Estimated by a model fitted to DFT

According to ML-predicted r2SCAN+rVV10, cubic CoSi2 (110)/orthorhombic ScSi (010) has a work of separation W_sep of 2.57 J/m^2.
At the ML-predicted r2SCAN+rVV10 level, tetragonal BaTiO3 (100)/chalcopyrite CaGeN2 (001) shows a work of separation W_sep of 2.19 J/m^2.
According to ML-predicted r2SCAN+rVV10, orthorhombic ZrGe2 (010)/cubic MgAg (100) has a work of separation W_sep of 2.14 J/m^2.
According to ML-predicted r2SCAN+rVV10, tetragonal MnPd (001)/SnSe (010) [Cmcm] (remark: this method failed a lab check: work of separation) has a work of separation W_sep of 1.75 J/m^2.